Properties predicted by machine learning for possibly hypothetical materials (not simulated directly):

With ML-r2SCAN meta-GGA, we obtain for a neutral oxygen vacancy in SrRh₂O₄ in Fd-3m (O-rich conditions) a defect formation enthalpy ΔH_f of 3.19 eV.
With ML-r2SCAN meta-GGA, we obtain for a neutral aluminum vacancy in AgZn₂AlSe₄ in I-42m (Al-rich conditions) a defect formation enthalpy ΔH_f of 4.81 eV.
With ML-r²SCAN+U, we obtain for a neutral manganese vacancy in MnCO₃ in Pnma (Mn-rich conditions) a defect formation enthalpy ΔH_f of 5.60 eV.
With ML-r²SCAN+rVV10, we obtain for a neutral O vacancy in Ta2SiO7 in C2/c (O-rich) a defect formation enthalpy ΔH_f of 5.99 eV.
Calculations on a neutral oxygen vacancy in Na₂AuNpO₆ in C2/m (O-rich conditions) with ML-r2SCAN meta-GGA yield a defect formation enthalpy ΔH_f of 1.51 eV.
Calculations on a neutral O vacancy in WMo2O6 in P42/mnm (O-rich) with ML-r2SCAN meta-GGA yield a defect formation enthalpy ΔH_f of 5.38 eV.
Calculations on a neutral tellurium vacancy in Ba₃CeTe₇ in Imm2 (Te-rich conditions) with ML-r2SCAN meta-GGA yield a defect formation enthalpy ΔH_f of 0.39 eV.
Calculations on a neutral Li vacancy in Li2Y5As9 in P4/nmm (Li-rich) with ML-r2SCAN meta-GGA yield a defect formation enthalpy ΔH_f of 1.61 eV.